ML-r²SCAN predicts that Hf$_3$V$_8$Mo (P3m1) has a predicted bandgap energy of 0.00 eV.

ML-r2SCAN+U gives CsMnCrF6 (C2/c) a predicted bandgap energy of 2.67 eV.